* RbLaZnTe3 (space group Cmcm): ML-r2SCAN+rVV10 effective hole mass 0.69 m0
* NaGa₅I₆ (space group C2/m): ML-r2SCAN+rVV10 effective hole mass 0.38 m0
* ZnMnAs₄S₈ (space group P4̄): ML-r2SCAN+rVV10 effective hole mass 3.9 m0
* Cs₂AgI₇ (space group I4/mmm): ML-r2SCAN+rVV10 effective hole mass 0.44 m0
* Li₉La₃In₂Br₁₉Cl (space group I4₁/acd): ML-r2SCAN+rVV10 effective hole mass 2.63 m0
* LiInThF6 (space group P-31c): ML-r2SCAN+rVV10 effective hole mass 1.61 m0
* NdCoB₃O₇ (space group Cmme): ML-r2SCAN+U effective hole mass 8.7 m0
* Na₂HgRuF₈ (space group P6₃): ML-r²SCAN effective hole mass 25.8 m0
* C₄H₈LaNaO₄ (space group C2/c): ML-r2SCAN+rVV10 effective hole mass 5.6 m0
* Ba₂AuAs (space group R3m): ML-r2SCAN+rVV10 effective hole mass 3.8 m0
* CsNaB₂Br₈ (space group P3̄): ML-r2SCAN+rVV10 effective hole mass 5.4 m0
* Sr₃CaGe₂ (space group Ibam): ML-r²SCAN effective hole mass 0.60 m0
* CsRb₃Tl₂P₂ (space group Pbcm): ML-r2SCAN+rVV10 effective hole mass 1.65 m0
* Co2CdO4 (space group I41/amd): ML-r²SCAN effective hole mass 4.7 m0
* Li₂NiMn₂AlO₈ (space group P2₁): ML-r2SCAN+U effective hole mass 5.5 m0
* Ba₂TmCu₃O₆ (space group P4/mmm): ML-r2SCAN+U effective hole mass 1.89 m0
* NaBi₂NbO₆ (space group Cm): ML-r²SCAN effective hole mass 2.25 m0
* Ni₂H₄K₂N₈O₂ (space group P2₁/c): ML-r2SCAN+rVV10 effective hole mass 6.1 m0
* Sr₃NbCrPO₉ (space group R3): ML-r²SCAN effective hole mass 6.2 m0
* CuThNTe (space group P4/nmm): ML-r²SCAN effective hole mass 0.45 m0
* Rb₄Cd₃F₁₀ (space group I4/mmm): ML-r²SCAN effective hole mass 1.79 m0
* Sr₃LaRuIrO₉ (space group P1̄): ML-r²SCAN effective hole mass 5.2 m0
* LiBeBr3 (space group R3c): ML-r2SCAN+rVV10 effective hole mass 3.04 m0
* Li2AgBr3 (space group Cc): ML-r2SCAN+rVV10 effective hole mass 2.79 m0